Machine-learning estimates, not calculations

Crystal  System  Theory  Remark  E(+1/-1) − E_VBM [eV]
α-Al2O3  S_O-Sn_Al complex  ML-HSE06  shallow levels aren't counted  5.74